Surrogate-model predictions for known or invented materials.

| formula | method | remark | ε(0) |
|---|---|---|---|
| amorphous bismuth barium tantalum oxide (Ba/(Bi+Ba+Ta) = 0.29, Ta/(Bi+Ba+Ta) = 0.08) | ML-DFT (r2SCAN) | a learned potential made the glass | 18.4 |
| amorphous S-Te-Ge-Al (32 at.% Te, 12 at.% Ge and 9 at.% Al, balance S) | ML-DFT (r2SCAN) | a learned potential made the glass | 14.5 |
| amorphous C29H22Si36Ir13 at 2.168 g/cm³ | ML-DFT (r2SCAN) | a learned potential made the glass | 10.2 |
| amorphous WLiLaON (21.4 at.% W, 7.3 at.% Li, 4.3 at.% La, 52.3 at.% O and 14.7 at.% N) | ML-DFT (r2SCAN) | a learned potential made the glass | 14.4 |
| amorphous HfScLaON (18.1 at.% Hf, 16.4 at.% Sc, 7.6 at.% La, 28.9 at.% O and 28.9 at.% N) | ML-DFT (r2SCAN) | a learned potential made the glass | 24.8 |
| amorphous Te-Sb-Se-Ge (33 at.% Sb, 18 at.% Se and 12 at.% Ge, balance Te) | ML-DFT (r2SCAN) | a learned potential made the glass | 37.2 |
| amorphous Sn-Si-Zr-O (cation ratio Sn:Si:Zr = 56:22:22) | ML-DFT (r2SCAN) | a learned potential made the glass | 13.2 |
| amorphous SiBON (22.1 at.% Si, 19.6 at.% B, 28 at.% O and 30.3 at.% N) | ML-DFT (r2SCAN) | a learned potential made the glass | 5.22 |
| amorphous silicon lanthanum titanium oxide (La/(Si+La+Ti) = 0.37, Ti/(Si+La+Ti) = 0.16) | ML-DFT (r2SCAN) | a learned potential made the glass | 13.7 |
| amorphous As-Se-S (34 at.% Se and 21 at.% S, balance As) | ML-DFT (r2SCAN) | a learned potential made the glass | 10.5 |
| amorphous Se-S-Ge-Ag (18 at.% S, 15 at.% Ge and 7 at.% Ag, balance Se) | ML-DFT (r2SCAN) | a learned potential made the glass | 10.3 |
| amorphous Hf45Si36Ta19 oxide | ML-DFT (r2SCAN) | a learned potential made the glass | 11.1 |
| amorphous SiBaYON (24.3 at.% Si, 11.1 at.% Ba, 4.4 at.% Y, 48.2 at.% O and 12 at.% N) | ML-DFT (r2SCAN) | a learned potential made the glass | 10.2 |
| amorphous Ag85Ca15 oxynitride with 11% N | ML-DFT (r2SCAN) | a learned potential made the glass | 17.2 |
| amorphous Si63Zn24Na8Y5 oxide | ML-DFT (r2SCAN) | a learned potential made the glass | 6.32 |
| amorphous lanthanum germanium bismuth hafnium oxide (Ge/(La+Ge+Bi+Hf) = 0.21, Bi/(La+Ge+Bi+Hf) = 0.19, Hf/(La+Ge+Bi+Hf) = 0.18) | ML-DFT (r2SCAN) | a learned potential made the glass | 20.1 |